ML estimates for known or invented materials

When monoclinic MgHg2Te3 (space group Cm, monoclinic) (temperature: 300) is calculated with ML-r2SCAN+rVV10, the isotopically pure average lattice thermal conductivity at 300 K (r2SCAN, BTE) is 0.49 W m-1 K-1.
When monoclinic KZr2In4AuF26 (space group P2_1/c, monoclinic) (evaluated at temperature T = 300 K) is calculated with ML-r2SCAN, the lattice thermal conductivity without isotope scattering is 0.93 W m-1 K-1.
When C6H7N3OS (space group P-1) is calculated with ML-r2SCAN, the isotopically pure average lattice thermal conductivity at 300 K (r2SCAN, BTE) is 1.65 W m-1 K-1.
We ran ML-r2SCAN+rVV10 on triclinic LiMoS2 (space group P-1, triclinic) (evaluated at temperature T = 300 K) and found that its lattice thermal conductivity without isotope scattering is 8.5 W m-1 K-1.
When triclinic Cu2InSbSe4 (space group P1, triclinic) (evaluated at temperature T = 300 K) is calculated with ML-r2SCAN+rVV10, the lattice thermal conductivity without isotope scattering is 1.48 W m-1 K-1.
When Tl8Ga12Sb15P5 (space group Cc) (at 300 K) is calculated with ML-r2SCAN+rVV10, the lattice thermal conductivity without isotope scattering is 0.99 W m-1 K-1.
We ran ML-r2SCAN on tetragonal Tl9Be5AuGe5S20 (space group I-4, tetragonal) (temperature: 300) and found that its isotopically pure average lattice thermal conductivity at 300 K (r2SCAN, BTE) is 0.302 W m-1 K-1.
We ran ML-r2SCAN on Li6C3F2 (space group Pbca) and found that its isotopically pure average lattice thermal conductivity at 300 K (r2SCAN, BTE) is 2.58 W m-1 K-1.